# ML estimates

| formula | symmetry | method | imaginary dielectric function ε_2 (interband only) at 1.25 eV |
|---|---|---|---|
| Pt4Ni4Ca | P42/nmc | ML-r²SCAN | 37.4 |
| AgYCaGe | F-43m | ML-r²SCAN | 16.5 |
| ReEuSr2O6 | Fm-3m | ML-r²SCAN | 1.22 |
| In2Au5Ag | Pbam | ML-r²SCAN | 15.8 |
| AgDyGe | P-6m2 | ML-r²SCAN | 20.9 |
| Ce3Y3TeP2Se3 | P3m1 | ML-r2SCAN+rVV10 | 7.9 |
| GdW3C | Pm-3m | ML-r²SCAN | 29.1 |
| ZnNiMg2Ba | P4/mmm | ML-r²SCAN | 11.2 |
| SiLa2Pd2 | P-1 | ML-r²SCAN | 27.4 |
| Ag16Ir9Rh3W4 | C2/m | ML-r²SCAN | 40.9 |
| Pt2GaAl2Ta3La | R3m | ML-r²SCAN | 23.1 |
| Pt3ZnZr3Mg5 | P4mm | ML-r²SCAN | 32.8 |
| Sn6NiLa2 | Cmmm | ML-r²SCAN | 29.9 |
| Au4RhMo2In | I4/m | ML-r²SCAN | 36.8 |
| Ba2La4As3Ga2 | I4/mmm | ML-r2SCAN+rVV10 | 13.1 |
| Ca2PtDy | Cmcm | ML-r²SCAN | 22.8 |
| Ga8Zn6In | R-3 | ML-r²SCAN | 73 |
| AuIrRhGe | F-43m | ML-r²SCAN | 27.4 |
| PdRhBaGe2 | P4/nmm | ML-r²SCAN | 27.9 |
| Co2V3Sn | P63/mmc | ML-r²SCAN | 34.9 |
| Pd5MgY4 | P4/mmm | ML-r²SCAN | 15.6 |
| CoIrNiTc | F-43m | ML-r²SCAN | 63 |
| SrSbPtAu | P-3m1 | ML-r²SCAN | 15.0 |
| YFe4Co3Ni3Ir | P21/m | ML-r²SCAN | 35.1 |